Rough figures, taken from calculations and perturbed at random

B3 AlAs, defect pair of an O-for-As substitution and a Si-for-Al substitution | approximate HSE06 | binding energy (positive if they attract) (O_As(0) + Si_Al(+1) → O_As–Si_Al(+1)) 0.19 eV
beta-Ga2O3 in C2/m, defect pair of a Fe-for-Ga substitution and a Sn-for-Ga substitution | approximate HSE06 | binding energy (positive if they attract) (Fermi level at the host's own trapped hole's level) -0.33 eV
HfO2 in Pca21, vacancy of Hf next to interstitial H | approximate HSE06 (remark: v_Hf–H_i(-5) may not be converged) | transition level above valence band (-3/-5) 5.5 eV
α-Al2O3 in R-3c, defect pair of a C-for-O substitution and a F-for-O substitution | approximate HSE06 | binding energy (positive if they attract) (between neutral defects) 4.6 eV
wurtzite AlN in P63mc, O on N's site next to Sc on Al's site | approximate HSE06 | transition level above valence band (+1/0) 4.75 eV
InGaZnO4 in P2/m, defect pair of a Li-for-Zn substitution and a Li-for-Zn substitution, ordered alloy | approximate HSE06 (remark: the host may rearrange around Li_Zn–Li_Zn(+1); a lower state of Li_Zn–Li_Zn(+1) may be missing) | binding energy (positive if they attract) (Li_Zn(0) + Li_Zn(+1) → Li_Zn–Li_Zn(+1)) 0.41 eV
m-ZrO2, defect pair of a Ge-for-Zr substitution and a Zr vacancy defect | approximate HSE06 (remark: the host may rearrange around Ge_Zr–v_Zr(-2); Ge_Zr–v_Zr(-4) may not be converged) | transition level below conduction band (-2/-4) 2.89 eV
β-Si3N4, defect pair of a B-for-Si substitution and a N vacancy defect | approximate HSE06 | transition level above valence band (+2/0) 1.25 eV
HfZrO4 in Pc, defect pair of an Al-for-Zr substitution and a La-for-Zr substitution, ordered alloy | approximate HSE06 (remark: the host may rearrange around Al_Zr–La_Zr(0)) | binding energy (positive if they attract) (Al_Zr(0) + La_Zr(0) → Al_Zr–La_Zr(0)) 1.47 eV
fcc Al, Vac(Al)-mediated Cu(Al) diffusion | approximate r²SCAN | migration barrier (in all three dimensions) 0.49 eV
wurtzite GaN, defect pair of an In-for-Ga substitution and a Mn-for-Ga substitution | approximate HSE06 | binding energy (positive if they attract) (between neutral defects) 0.33 eV
bixbyite In2O3 in Ia-3, defect pair of a Ga-for-In substitution and F in an interstitial position | approximate HSE06 (remark: Ga_In–F_i can rearrange into a lower defect; F_i can rearrange into a lower defect) | binding energy (positive if they attract) (Ga_In(0) + F_i(-1) → Ga_In–F_i(-1)) 0.23 eV
diamond cubic Si in Fd-3m, Au on Si's site next to Bi on Si's site | approximate HSE06 | binding energy (positive if they attract) (Au_Si(-1) + Bi_Si(0) → Au_Si–Bi_Si(-1)) 0.6 eV
4H-SiC, defect pair of a Sc-for-Si substitution and F in an interstitial position | approximate HSE06 | transition level above valence band (0/-2) 1.76 eV
α-quartz SiO2 in P3221, Sn on Si's site next to interstitial F | approximate HSE06 (remark: Sn_Si–F_i(+1) can rearrange into a lower defect; Sn_Si–F_i can rearrange into a lower defect; the host may rearrange around Sn_Si–F_i(+1)) | transition level above valence band (+1/0) 0.93 eV
fluorite-type CaF2, Pt diffusing interstitially, +2 charge state | approximate r²SCAN | migration barrier (in all three dimensions) 1.95 eV
hexagonal La2O3, defect pair of a N-for-O substitution and a Sr-for-La substitution | approximate HSE06 | binding energy (positive if they attract) (N_O(-1) + Sr_La(-1) → N_O–Sr_La(-2)) 0.13 eV
fluorite-type NiSi2, Vac(Ni)-mediated Ge(Ni) diffusion | approximate r²SCAN (remark: In r2SCAN the search met a form with two or more host atoms on other elements' sites, 3.1 eV under the path's top) | migration barrier (in all three dimensions) 3.41 eV
cubic Sc2O3 in Ia-3, defect pair of a Zr-for-Sc substitution and an O vacancy defect | approximate HSE06 | binding energy (positive if they attract) (Fermi level at mid-gap) -0.87 eV
HfSiO4 in I41/amd, Al on Si's site next to Si on Hf's site | approximate HSE06 (remark: Al_Si–Si_Hf can rearrange into a lower defect) | transition level above valence band (0/-1) 1.17 eV
zinc-blende GaAs in F-43m, defect pair of a Se-for-As substitution and a Si-for-As substitution | approximate HSE06 | binding energy (positive if they attract) (between neutral defects) 1.93 eV
zinc-blende InP in F-43m, defect pair of a Be-for-In substitution and a Sn-for-In substitution | approximate HSE06 | binding energy (positive if they attract) (Be_In(-1) + Sn_In(+1) → Be_In–Sn_In(0)) 0.08 eV